1. Ti5Si3 deposited on O-terminated diamond (100): ML-r2SCAN with HSE06 band edges (remark: this method failed a lab check) E_c − E_F at the interface 3.1 eV
2. HfIr3 deposited on 3C-SiC (110): ML-r2SCAN with HSE06 band edges (remark: this method failed a lab check) E_c − E_F at the interface 0.7 eV
3. WSi2 deposited on Ge (110): ML-r2SCAN with HSE06 band edges (remark: this method failed a lab check) E_c − E_F at the interface 0.6 eV
4. YGe deposited on AlN (000-1): ML-r2SCAN with HSE06 band edges (remark: this method failed a lab check) E_c − E_F at the interface 2.6 eV